# Learned estimates of DFT results for possibly hypothetical materials (not simulated directly)

Calculations on Be<sub>2</sub>Y<sub>2</sub>O<sub>5</sub> (C2/c) with ML-r²SCAN yield a directionally averaged lattice thermal conductivity κ<sub>l</sub> at room temperature for a monoisotopic composition (Peierls–Boltzmann equation, r2SCAN) of 3.2 W/m·K.

Calculations on the C<sub>6</sub>H<sub>7</sub>NO<sub>6</sub>S<sub>2</sub>(001) surface (P-1) with ML-r²SCAN+rVV10 yield an ionization potential (IP) of 6.47 eV.

Calculations on BiInSc<sub>3</sub>NpBa<sub>2</sub>S<sub>12</sub> (Pnma) with ML-r²SCAN and HSE06 yield an ε<sub>∞</sub> of 6.53.

With ML-r²SCAN, we obtain for amorphous Y<sub>18.6</sub>Ti<sub>16</sub>Si<sub>1.8</sub>O<sub>63.6</sub> (remark: a learned potential made the glass) a static relative permittivity of 21.3.

Calculations on fcc Cu(100)/hexagonal LaBr<sub>3</sub>(10-11), coincidence cell 2 with ML-r²SCAN+rVV10 (remark: this method failed a lab check) yield a W<sub>sep</sub> of 0.51 J m⁻².

Calculations on S on N's site in SrBe2N2 (I4/mcm) (in the growth that favours it most) with ML-r²SCAN with HSE06 band edges (remark: further charges may be stable) yield a formation energy for E<sub>F</sub> in the middle of the band gap of 2.37 eV.

With ML-r²SCAN, we obtain for K2SrNb2O7 (I4/mmm) a low-frequency dielectric constant of 68.

With ML-r²SCAN, we obtain for Ir<sub>4</sub>Ni<sub>8</sub>Nb<sub>6</sub>Be<sub>45</sub>Ta<sub>2</sub> (Cm) an elastic shear modulus of 152 GPa.

Calculations on Ge2Te3 (P-1) with ML-r²SCAN yield an ion-clamped dielectric constant (r²SCAN) of 8.5.

Calculations on substitutional In on the O site (In<sub>O</sub>) in WV<sub>2</sub>O<sub>8</sub> (Cm) with ML-r²SCAN with HSE06 band edges (remark: further charges may be stable) yield a (+/0) CTL above the VBM of 2.38 eV.

Calculations on crystalline TcC on SiO<sub>2</sub> with ML-r²SCAN (remark: a learned potential made the glass) yield an ideal work of separation with unrelaxed surfaces of 0.62 J m⁻².

Calculations on amorphous SiO2/HfO2 with an oxide layer of 75% Sn and 25% Al with ML-r²SCAN (remark: a learned potential made the glass; this method failed a lab check; the HfO2 is largely crystalline) yield a threshold-voltage change (ΔV<sub>TH</sub>) of 0.023 V.

Calculations on the (301) surface of CdMg2F6 (Pnma) with ML-r²SCAN yield an ionization potential (IP) of 8.55 eV.

Calculations on AsSe<sub>2</sub> in bilayer form with ML-r²SCAN+rVV10 (remark: this method failed a lab check) yield a work of separation W<sub>sep</sub> of 0.303 J m⁻².

With an ML model of a dielectric-dependent hybrid + SOC, we obtain for a PbZr<sub>x</sub>Ti<sub>1−x</sub>O<sub>3</sub> (x = 0.75)/SrSnO<sub>3</sub> heterostructure on PbZr<sub>0.75</sub>Ti<sub>0.25</sub>O<sub>3</sub>(001) (remark: this method failed a lab check) a barrier height for electrons going from PbZr<sub>0.75</sub>Ti<sub>0.25</sub>O<sub>3</sub> to SrSnO<sub>3</sub> of -0.56 eV.

Calculations on the Sc<sub>2</sub>K<sub>2</sub>Sb<sub>2</sub>S(001) surface (I4/mmm) with ML-r²SCAN+rVV10 yield an electron work function of 2.22 eV.